cesium dodecaborate [Fm-3], for T = 300 K by ML-DFT (r2SCAN) -> lattice thermal conductivity without isotope scattering 1.04 W/m·K
amorphous Si83Y17 oxynitride with 34% N by ML-r²SCAN with HSE06's shift (remark: a learned potential made the glass; this method failed a lab check) -> estimated Tauc gap 5.06 eV
Zn2NBr [Pnma], (021) surface by ML-r²SCAN+rVV10 -> surface energy 0.80 J m-2
W(110) on Si-ended V3Si(111) (A15 structure) by ML-r²SCAN+rVV10 (remark: this method failed a lab check) -> work of separation (WoS) 4.82 J m-2
Ag(001) in contact with Ti-terminated aluminium diboride-type TiB2(0001) by ML-r²SCAN+rVV10 (remark: this method failed a lab check) -> work of separation (WoS) 3.33 J m-2
ScV3B8 [P6/mmm], (10-10) facet by ML-DFT (r2SCAN) -> surface energy 3.06 J m-2
film of a-Mg0.7Al0.3O1.59N0.18 on 4H-SiC by ML-r²SCAN with hybrid band edges (remark: a learned potential made the glass; this method failed a lab check) -> electron tunneling barrier 0.43 eV
boron oxyfluoride [R-3m] by ML-DFT (r2SCAN) -> hole effective mass m_h* 4.0 mₑ
BP(001)–LaZn5 interface by ML-r²SCAN with HSE06 band edges (remark: this method failed a lab check) -> electron injection barrier 0.94 eV
TlUO2(HTeO3)(TeO3) [P21/c] by ML-DFT (r2SCAN) -> estimated band gap 2.46 eV
CsKCd2O4 [P1] by ML-DFT (r2SCAN) -> rigidity modulus 12.3 GPa
HfTaTe [P4/nmm] by ML-r²SCAN+rVV10 -> bulk modulus K 64 GPa
Sr(111) in contact with antifluorite-type Na2O(111) by ML-r²SCAN+rVV10 (remark: this method failed a lab check) -> work of separation (WoS) 0.39 J m-2
ZrIr3 on ZnO(000-1) by ML-r²SCAN with HSE06 band edges (remark: this method failed a lab check) -> electron injection barrier 0.19 eV
BaLa9Ge2S8 [R-3m], (01-12) facet by ML-DFT (r2SCAN) -> surface energy 0.65 J m-2
amorphous Sr53Si34Sc13 oxide by ML-DFT (r2SCAN) (remark: a learned potential made the glass) -> formation energy per atom -3.26 eV per atom
amorphous In0.06Si0.94 by ML-r²SCAN+rVV10 (remark: a learned potential made the glass) -> modulus of elasticity 97 GPa
TiSi5O12 [P2] by ML-hybrid DFT (HSE06) -> optical permittivity ε_opt 2.41
MgSc2NbO5N [P1], for T = 300 K by ML-DFT (r2SCAN) -> lattice thermal conductivity without isotope scattering 9.0 W/m·K
Be10Si3O16 [P-4], (100) facet, from the bulk band edges by ML-DFT (r2SCAN) -> valence band maximum below the vacuum level 8.72 eV
SrCu2O2(101) (I4_1/amd) covered by SnO2(110) (P4_2/mnm) by ML-r²SCAN+rVV10 with HSE06 band edges -> VBM of SnO2 relative to SrCu2O2 -2.49 eV
PaPd2Ge2 [I4/mmm], (103) facet by ML-DFT (r2SCAN) -> r²SCAN adsorption energy of CO -1.14 eV
FeSn(ScO3)2 [R-3], (01-1-1) facet by ML-RPBE -> RPBE E_ad(CO) -0.65 eV
BP2 [P21/c], B vacancy by ML-r²SCAN+rVV10 with HSE06 band edges (remark: further charges may be stable) -> (1-/0) acceptor level above the valence band 0.76 eV
Mg2Ge2As3P [C2], V_P center by ML-hybrid DFT (HSE06) (remark: further charges may be stable) -> (1-/0) acceptor level above the valence band 0.75 eV
amorphous Si0.44Sc0.31Mg0.25O1.59 by ML-DFT (r2SCAN) (remark: a learned potential made the glass) -> formation energy per atom -3.16 eV per atom
a-SiO2/(La,Na)O_x/a-HfO2 (interlayer with La:Na = 50:50 and 10.9×10¹⁴ cations cm⁻²) by ML-DFT (r2SCAN) (remark: a learned potential made the glass; this method failed a lab check; the HfO2 is largely crystalline) -> V_th shift -1.200 V
Gd2GeB2O8 [Pbcn] by ML-DFT (LDA) -> rigidity modulus 80 GPa
margarosanite (Ca2PbSi3O9), O_i center, at the allowed chemical potentials that minimize its formation energy by ML-r²SCAN with HSE06 band edges (remark: further charges may be stable) -> E_form (E_F at midgap) 1.75 eV
film of a-Ti0.7Hf0.3O2 on WSe2 monolayer by ML-r²SCAN with hybrid band edges (remark: a learned potential made the glass; this method failed a lab check) -> electron tunneling barrier -0.01 eV
amorphous Si0.53As0.03Se0.44 by ML-r²SCAN with HSE06's shift (remark: a learned potential made the glass; this method failed a lab check) -> estimated Tauc gap 1.99 eV
Zn3SeS2 [Cc] by ML-DFT (r2SCAN) -> ε_s 8.9